Estimated by a model fitted to DFT

We ran ML-predicted r²SCAN on Ca migration by the vacancy mechanism in SiC (F-43m) (3C, on Si's site, paired with a vacancy of Si, charge +2) and found that its migration barrier is 5.3 eV.
When interstitial antimony diffusion in Ga2O3 (C2/m) (β-phase, q = +1) is calculated with ML-r²SCAN, the migration barrier is 0.62 eV.
When interstitial silicon diffusion in ZrO2 (P2_1/c) (monoclinic, q = +2) is calculated with ML-r²SCAN, the migration barrier is 2.48 eV.
When interstitial chromium diffusion in GeO2 (P4_2/mnm) (rutile, q = +3) is calculated with surrogate r²SCAN, the migration barrier is 1.7 eV.
When Ru migration by the interstitial mechanism in YOF (R-3m) (rhombohedral, charge +2) is calculated with ML-predicted r²SCAN, the migration barrier is 2.35 eV.
We ran ML-r²SCAN on V_Sc-mediated Y_Sc diffusion in Sc2O3 (Ia-3) (bixbyite, q = -3) and found that its migration barrier is 2.84 eV.
When interstitial phosphorus diffusion in SiO2 (P3_221) (α-quartz, q = +3) is calculated with ML-r²SCAN, the migration barrier is 1.18 eV.
We ran ML-predicted HSE on interstitial manganese diffusion in Si2N2O (Cmc2_1) (orthorhombic, q = 0) and found that its migration barrier is 0.48 eV.
When interstitial germanium diffusion in BeO (P6_3mc) (wurtzite, q = -2) is calculated with ML-HSE, the migration barrier is 1.66 eV.
We ran estimated HSE on V_Hf-mediated Cu_Hf diffusion in HfO2 (P2_1/c) (monoclinic, q = -6) and found that its migration barrier is 2.4 eV.
We ran surrogate r²SCAN on interstitial chlorine diffusion in MoS2 (P6_3/mmc) (bulk 2H, q = -1) and found that its migration barrier is 1.01 eV.
When V_B-mediated Ta_B diffusion in BAs (F-43m) (zinc-blende, q = -1) is calculated with ML-estimated r²SCAN, the migration barrier is 3.67 eV.
When interstitial scandium diffusion in ZrHfO4 (Pc) (ordered ferroelectric, q = +3) is calculated with ML-predicted HSE, the migration barrier is 2.52 eV.
We ran ML-estimated r²SCAN on interstitial cobalt diffusion in BN (P6_3/mmc) (hexagonal, q = +1) and found that its migration barrier is 0.19 eV.
We ran ML-predicted r²SCAN on V_Ga-mediated Fe_Ga diffusion in GaN (q = +2) and found that its migration barrier is 2.8 eV.
We ran ML-HSE on interstitial tin diffusion in GaInAs2 (P-4m2) (ordered zinc-blende, q = 0) and found that its migration barrier is 0.62 eV.
When V_Ti-mediated Be_Ti diffusion in TiO2 (P4_2/mnm) (rutile, q = -6) is calculated with surrogate r²SCAN, the migration barrier is 1.48 eV.
We ran estimated HSE on O migration by the vacancy mechanism in C (Fd-3m) (diamond-cubic, on C's site, paired with a vacancy of C, charge -2) and found that its migration barrier is 6.1 eV.
When vanadium migration by the interstitial mechanism in GaSb (F-43m) (zinc-blende, charge +2) is calculated with surrogate HSE, the migration barrier is 1.18 eV.
We ran estimated r²SCAN on Ta migration by the interstitial mechanism in SnO (P4/nmm) (tetragonal, charge +2) and found that its migration barrier is 1.24 eV.
When Ru migration by the interstitial mechanism in ZnS (F-43m) (zinc-blende, charge +1) is calculated with ML-predicted r²SCAN, the migration barrier is 0.78 eV.
When V_N-mediated Nb_N diffusion in TiN is calculated with ML-estimated r²SCAN, the migration barrier is 4.33 eV.
We ran ML-predicted r²SCAN on interstitial chlorine diffusion in MgO (q = +3) and found that its migration barrier is 1.68 eV.
When C migration by the vacancy mechanism in ZnTe (F-43m) (zinc-blende, on Te's site, paired with a vacancy of Te, charge 0) is calculated with ML-r²SCAN, the migration barrier is 1.91 eV.
When V_O-mediated Cl_O diffusion in La2O3 (P-3m1) (hexagonal, q = +3) is calculated with surrogate r²SCAN, the migration barrier is 1.38 eV.
We ran ML-predicted r²SCAN on V_Al-mediated Nb_Al diffusion in Al2O3 (R-3c) (corundum, q = -1) and found that its migration barrier is 2.74 eV.
We ran ML-estimated HSE on interstitial tungsten diffusion in AlAs (q = 0) and found that its migration barrier is 1.63 eV.
We ran ML-predicted r²SCAN on V_C-mediated Bi_C diffusion in TaC (Fm-3m) (rock-salt) and found that its migration barrier is 4.69 eV.
When V_P-mediated As_P diffusion in GaP (q = -1) is calculated with ML-predicted HSE, the migration barrier is 2.8 eV.
When In migration by the vacancy mechanism in Mo (Im-3m) (bcc, on Mo's site, paired with a vacancy of Mo) is calculated with surrogate r²SCAN, the migration barrier is 1.68 eV.
We ran ML-r²SCAN on interstitial phosphorus diffusion in AlN (q = +3) and found that its migration barrier is 1.79 eV.
We ran surrogate r²SCAN on V_Sn-mediated Ge_Sn diffusion in SnO2 (P4_2/mnm) (rutile, q = -4) and found that its migration barrier is 2.41 eV.